Surrogate-model predictions

surrogate r²SCAN+rVV10 run on cubic TiN(100) deposited on hexagonal Y5Ge3(10-10) finished: work of separation = 1.67 J/m²
surrogate r²SCAN+rVV10 run on Immm CsO(011) on P42/mmc PtS(001) finished: work of separation = 0.41 J/m²
surrogate r²SCAN+rVV10 run on Fm-3m Rh2P(100) on R-3c LaCuO3(01-12) finished: work of separation = 3.95 J/m²
surrogate r²SCAN+rVV10 run on Pnnm CrB4(001) on C2/m TaTe2(20-1) finished: work of separation = 0.99 J/m²
surrogate r²SCAN+rVV10 run on monoclinic Ni3Sn4(100) deposited on rhombohedral RbTbS2(0001) (remark: this method failed a lab check: work of separation) finished: work of separation = 0.41 J/m²
surrogate r²SCAN+rVV10 run on interface between RuAl(110) and LaB6(111) (remark: this method has passed no lab check, and failed one on pairs that react) finished: work of separation = 2.6 J/m²
surrogate r²SCAN+rVV10 run on tetragonal YPO4(100) deposited on orthorhombic KAuO2(011) finished: work of separation = 0.68 J/m²
surrogate r²SCAN+rVV10 run on tetragonal BaTiO3(110) deposited on cubic CaO(100) finished: work of separation = 0.75 J/m²
surrogate r²SCAN+rVV10 run on cubic TmMg(100) deposited on monoclinic Ni3Sn4(100) finished: work of separation = 3.42 J/m²
surrogate r²SCAN+rVV10 run on cubic YH2(111) deposited on cubic Au(111) finished: work of separation = 2.3 J/m²
surrogate r²SCAN+rVV10 run on P4/mmm Sr2Nb5O9(001) on Fm-3m GeTe(110) (remark: this method failed a lab check: work of separation) finished: work of separation = 1.07 J/m²
surrogate r²SCAN+rVV10 run on tetragonal W2B(001) deposited on cubic Ge(100) (remark: this method failed a lab check: work of separation) finished: work of separation = 3.75 J/m²